Surrogate-model predictions for known or invented materials.

When scandium platinum antimonide (Sc$_2$PtSb) in Amm2 is calculated with ML-r2SCAN, the elastic constant (C44) is 44 GPa.